Surrogate-model predictions for materials that may not exist (not first-principles results).

Task: estimate the ML-DFT (r2SCAN) result for a Zn$_{3}$Ir/ZrO$_{2}$ gate stack (remark: a learned potential made the glass).
Answer: unrelaxed work of adhesion 1.22 J/m²

Q: What does ML-DFT (r2SCAN) give for a PbRe/ZrO$_{2}$ gate stack (remark: a learned potential made the glass)?
A: The unrelaxed work of adhesion is 0.25 J/m².

Task: estimate the ML-DFT (r2SCAN) result for Zr3Nb on amorphous ZrO2 (remark: a learned potential made the glass).
Answer: unrelaxed work of adhesion 4.14 J/m²

Q: What does ML-DFT (r2SCAN) give for a Cr$_{3}$Pt/ZrO$_{2}$ gate stack (remark: a learned potential made the glass)?
A: The unrelaxed work of adhesion is 2.87 J/m².

Task: estimate the ML-DFT (r2SCAN) result for an Y$_{3}$Zr/Al$_{2}$O$_{3}$ gate stack (remark: a learned potential made the glass).
Answer: unrelaxed work of adhesion 4.00 J/m²

Q: What does ML-DFT (r2SCAN) give for a Ta$_{3}$Sb/ZrO$_{2}$ gate stack, with 4.5 interfacial O atoms per nm² (remark: a learned potential made the glass)?
A: The unrelaxed work of adhesion is 2.78 J/m².

Q: What does ML-DFT (r2SCAN) give for a crystalline MoBi/HfSiO$_{4}$ gate stack (remark: a learned potential made the glass)?
A: The unrelaxed work of adhesion is 0.27 J/m².

Q: What does ML-DFT (r2SCAN) give for a crystalline Hf$_{3}$TiC$_{4}$/ZrO$_{2}$ gate stack (remark: a learned potential made the glass)?
A: The unrelaxed work of adhesion is 2.12 J/m².

Task: estimate the ML-DFT (r2SCAN) result for a crystalline Ir$_{3}$Ni/Al$_{2}$O$_{3}$ gate stack, with 7 interfacial O atoms per nm² (remark: a learned potential made the glass).
Answer: unrelaxed work of adhesion 1.34 J/m²

Q: What does ML-DFT (r2SCAN) give for a MgAu/Al$_{2}$O$_{3}$ gate stack (remark: a learned potential made the glass)?
A: The unrelaxed work of adhesion is 1.60 J/m².

Task: estimate the ML-DFT (r2SCAN) result for a Pb$_{3}$Mo/SiO$_{2}$ gate stack (remark: a learned potential made the glass).
Answer: unrelaxed work of adhesion 0.06 J/m²

Task: estimate the ML-DFT (r2SCAN) result for crystalline La3Ni on amorphous ZrO2 (remark: a learned potential made the glass).
Answer: unrelaxed work of adhesion 4.04 J/m²

Q: What does ML-DFT (r2SCAN) give for a crystalline Ta$_{3}$TiN$_{4}$/ZrO$_{2}$ gate stack (remark: a learned potential made the glass)?
A: The unrelaxed work of adhesion is 1.92 J/m².

Task: estimate the ML-DFT (r2SCAN) result for a Mo$_{3}$Nb/Al$_{2}$O$_{3}$ gate stack (remark: a learned potential made the glass).
Answer: unrelaxed work of adhesion 2.42 J/m²

Task: estimate the ML-DFT (r2SCAN) result for a crystalline Mg$_{3}$Mo/HfO$_{2}$ gate stack, with 4.5 interfacial O atoms per nm² (remark: a learned potential made the glass).
Answer: unrelaxed work of adhesion 3.07 J/m²

Task: estimate the ML-DFT (r2SCAN) result for a GaMn/Al$_{2}$O$_{3}$ gate stack, with 4.5 interfacial O atoms per nm² (remark: a learned potential made the glass).
Answer: unrelaxed work of adhesion 1.92 J/m²

Q: What does ML-DFT (r2SCAN) give for a Ni$_{3}$Cd/SiO$_{2}$ gate stack (remark: a learned potential made the glass)?
A: The unrelaxed work of adhesion is 0.34 J/m².

Q: What does ML-DFT (r2SCAN) give for an AlCu/Al$_{2}$O$_{3}$ gate stack, with 2 interfacial O atoms per nm² (remark: a learned potential made the glass)?
A: The unrelaxed work of adhesion is 2.24 J/m².

Task: estimate the ML-DFT (r2SCAN) result for a crystalline Ru/HfSiO$_{4}$ gate stack, with 2 interfacial O atoms per nm² (remark: a learned potential made the glass).
Answer: unrelaxed work of adhesion 0.93 J/m²

Q: What does ML-DFT (r2SCAN) give for crystalline Ni3Ti on amorphous Al2O3 with 7 O/nm² between them (remark: a learned potential made the glass)?
A: The unrelaxed work of adhesion is 3.08 J/m².

Q: What does ML-DFT (r2SCAN) give for a Ga/HfO$_{2}$ gate stack (remark: a learned potential made the glass)?
A: The unrelaxed work of adhesion is 0.79 J/m².

Q: What does ML-DFT (r2SCAN) give for CrW on amorphous HfO2 (remark: a learned potential made the glass)?
A: The unrelaxed work of adhesion is 3.01 J/m².

Task: estimate the ML-DFT (r2SCAN) result for a CoZn/ZrO$_{2}$ gate stack (remark: a learned potential made the glass).
Answer: unrelaxed work of adhesion 0.99 J/m²

Q: What does ML-DFT (r2SCAN) give for a Cu$_{3}$Sc/ZrO$_{2}$ gate stack (remark: a learned potential made the glass)?
A: The unrelaxed work of adhesion is 3.12 J/m².